| compound | symmetry | case | functional | Wigner coherence term as a percentage of total κ_L |
|---|---|---|---|---|
| GdZr₄BiTe₂O₉ | R3c | T = 300 K | ML-r2SCAN | 18 |
| KMgNiO₄ | Fddd | T = 300 K | ML-r2SCAN | 8 |
| CaAsO₃ | P2₁/c | T = 300 K | ML-r2SCAN | 13 |
| Na₁₇Al₅O₁₆ | Cm | T = 300 K | ML-r2SCAN | 32 |
| Ba₂AlAsO₆ | R3 | T = 300 K | ML-r2SCAN+U | 7 |
| AgCdF₆ | P1̄ | T = 300 K | ML-r2SCAN | 10 |
| AcBiO₃ | R3c | T = 300 K | ML-r2SCAN | 14 |
| Sc₃SbO₇ | R3̄c | T = 300 K | ML-r2SCAN | 12 |
| LiTi₄CdFe₂O₁₂ | Cc | T = 300 K | ML-r2SCAN+U | 19 |
| MgMnEr(PO₄)₂F₂ | P1̄ | T = 300 K | ML-r2SCAN+U | 11 |
| Y₂S₃ | C2/m | T = 300 K | ML-r2SCAN+rVV10 | 5 |
| Ca₂P₃Cl | C2/c | T = 300 K | ML-r2SCAN | 12 |
| K₆Cl₄O | R3̄c | T = 300 K | ML-r2SCAN+rVV10 | 31 |
| Na₃FeN₂ | Ibam | T = 300 K | ML-r2SCAN | 6 |
| BiCoO3 | R3c | at 300 K | ML-r2SCAN | 6 |
| CuAlSi₂P₄ | Pma2 | T = 300 K | ML-r2SCAN | 0 |
| CuZnGaTe₃ | P1 | T = 300 K | ML-r2SCAN | 1 |
| RbKGeSe₃ | P1̄ | T = 300 K | ML-r2SCAN+rVV10 | 27 |
| NaCaSiO₃(OH) | P2₁ | T = 300 K | ML-r2SCAN | 22 |
| CsClF₄ | I4/mcm | T = 300 K | ML-r2SCAN | 28 |
| MnCo₃Te₄ | Cm | T = 300 K | ML-r2SCAN | 2 |
| BaLu₂O₄ | Fd3̄m | T = 300 K | ML-r2SCAN | 5 |
| ScPSe2O2 | P-1 | at 300 K | ML-r2SCAN+rVV10 | 11 |
| VOF₃ | Aem2 | T = 300 K | ML-r2SCAN+rVV10 | 18 |
| PbIn₂O₄ | Cm | T = 300 K | ML-r2SCAN | 14 |
| MgBeGeSe4 | P21 | at 300 K | ML-r2SCAN | 1 |
| YMo5ReSe8 | P1 | at 300 K | ML-r2SCAN+rVV10 | 16 |
| Sr₄BaTe₅ | I4/mmm | T = 300 K | ML-r2SCAN+rVV10 | 3 |
| NaSc₂InAs₃S₂ | P1̄ | T = 300 K | ML-r2SCAN+rVV10 | 8 |
| LaTl₂PdF₇ | C2/m | T = 300 K | ML-r2SCAN | 38 |
| CrBrClF | P312 | T = 300 K | ML-r2SCAN+U+rVV10 | 1 |
| SrY2O4 | Pnma | at 300 K | ML-r2SCAN | 10 |